Machine-learning estimates, not calculations

zinc-blende ZnSe in No. 216, Zn-site Cd adjacent to a Zn vacancy
functional: estimated HSE
binding energy (positive if they attract) (Cd_Zn(0) + v_Zn(+1) → Cd_Zn–v_Zn(+1)): 0.28 eV

diamond cubic Si in Fd-3m, Pd on Si's site next to Sb on Si's site
functional: ML-HSE
binding energy (positive if they attract) (Pd_Si(-1) + Sb_Si(+1) → Pd_Si–Sb_Si(0)): 0.56 eV